Machine-learning estimates, not calculations

wurtzite BeO in P63mc, Fe on Be's site next to Zn on Be's site / surrogate HSE06 / pair binding energy ((Fe_{Be}–Zn_{Be})^2+ formed from Fe_{Be}^+ + Zn_{Be}^+, energy released on pairing): -0.38 eV
β-Ga2O3 in C2/m, #12, H-Mo pair (H_{i}–Mo_{Ga}) / ML-predicted HSE06 / pair binding energy ((Mo_{Ga}–H_{i})^+ formed from Mo_{Ga}^0 + H_{i}^+, energy released on pairing): 0.1 eV
cubic Y2O3 in Ia-3, #206, P-Ge pair (P_{Y}–Ge_{Y}) / ML-HSE06 / pair binding energy (neutral defects, energy released on pairing): 1.56 eV
Y3Al5O12 in Ia-3d, Br migration by the interstitial mechanism, garnet, charge +1 / ML-predicted r2SCAN / migration barrier: 1 eV
InGaZnO4 in P2/m, #10, W-F pair (W_{Zn}–F_{O}), ordered alloy / ML-estimated HSE06 / pair binding energy (neutral defects, energy released on pairing): -0.13 eV
tetragonal rutile SnO2, Cu-vacancy pair (Cu_{i}–V_{O}) / surrogate HSE06 (remark: shallow levels aren't counted) / E(3+/+) - E_VBM: 1.76 eV
fluorite-type NiSi2, diffusion of Ni-site W via Ni vacancies / ML-r2SCAN / migration barrier: 3.3 eV
rhombohedral LiTaO3, diffusion of interstitial S, q = -2 / ML-r2SCAN / migration barrier: 1.26 eV
quartz (SiO2) in P3221, #154, vacancy-Se pair (V_{Si}–Se_{O}) / ML-HSE06 / pair binding energy (Fermi level at the conduction band minimum, energy released on pairing): 1.77 eV
hexagonal GaN, Co-Zn pair (Co_{i}–Zn_{Ga}) / ML-HSE06 / pair binding energy ((Zn_{Ga}–Co_{i})^0 formed from Zn_{Ga}^- + Co_{i}^+, energy released on pairing): 0.8 eV
2H-MoS2 in P63/mmc, Zr on Mo's site next to interstitial H / estimated HSE06 / pair binding energy (neutral defects, energy released on pairing): 2.04 eV
alpha-Al2O3 in R-3c, #167, Zn-Mn pair (Zn_{Al}–Mn_{Al}) / ML-HSE06 (remark: shallow levels aren't counted) / E(-/2-) - E_VBM: 4.11 eV
zincblende Si0.5Ge0.5, Li-vacancy pair (Li_{i}–V_{Si}), ordered alloy / surrogate HSE06 / pair binding energy ((V_{Si}–Li_{i})^0 formed from V_{Si}^- + Li_{i}^+, energy released on pairing): 0.8 eV
wurtzite ZnO in P63mc, B on Zn's site next to N on O's site / surrogate HSE06 / pair binding energy (neutral defects, energy released on pairing): 2.23 eV
β-Si3N4, vacancy-B pair (V_{Si}–B_{Si}) / estimated HSE06 / pair binding energy (neutral defects, energy released on pairing): 1.29 eV
alpha-quartz GeO2, Y-Ti pair (Y_{Ge}–Ti_{Ge}) / ML-predicted HSE06 / pair binding energy (Fermi level at the conduction band minimum, energy released on pairing): 0.14 eV